In place of calculations or measurements, all entries below give a machine-learned model's estimate of what the named method would yield. Some random noise has been added.

Going by estimated HSE06, the binding energy for an extra Sc atom between lattice sites with substitutional Ba on the Sn site as its nearest neighbour in litharge-type SnO (remark: all defects neutral) should be about 0.8 eV.
The estimated HSE06 data give the binding energy (neutral pair relative to its separate neutral parts, positive if bound) for the Br-on-Se substitution as a nearest neighbour of B at an interstitial site in WSe2 (P63/mmc) as about 0.8 eV.
The predicted relaxed adhesion energy (work per area to split the interface, minimized over which surface keeps the impurity) for the Re(0001)/NbN(001) (rock salt structure) junction incorporating 4.1 atoms of H per square nanometre (remark: this method has passed no lab check, and failed one on pairs that react), using estimated r2SCAN+rVV10, is about 2.5 J/m².
The estimated HSE06 data give the pairwise binding energy for a single Cl atom replacing P as a nearest neighbour of a single Y atom replacing In in InP (remark: all defects neutral) as 1.07 eV.
With estimated HSE06, the pairwise binding energy for the Cu interstitial immediately neighbouring Pd on the Si sublattice in SiGe (F-43m) (remark: all defects neutral) is 1.7 eV.
The estimated HSE06 data give the pair stabilization energy (energy saved by combining two neutral defects into a neutral complex) for the nearest-neighbour configuration of Cu occupying one Sn site and the Si-on-Sn substitution in litharge-type SnO as 1.2 eV.
The table lists the estimated r2SCAN interface segregation energy (referenced to the dopant inside the semiconductor, negative if the best interface site attracts it) for B at an interstitial site at the plane of contact between NiGe (MnP type) and Si(111) (remark: an idealized interface) as -3.1 eV.
The estimated r2SCAN functional places the interface segregation energy (referenced to the dopant inside the semiconductor, negative if the best interface site attracts it) for interstitial Li at the ZrNi2Si2/Si(001) interface (remark: an idealized interface) at about -0.75 eV.
In the estimated HSE06 description of a monovacancy in Ge after capturing a single Ni interstitial, the neutral-state binding energy is about 3.0 eV.
Estimated r2SCAN segregation energy (final minus initial energy as the dopant leaves the semiconductor interior for the best interface site) for one Ta atom in an interstitial position in the interfacial region of amorphous Lu0.8Ti0.2O1.6/Si(001) (remark: an idealized interface; a learned potential made the glass): 0.38 eV.
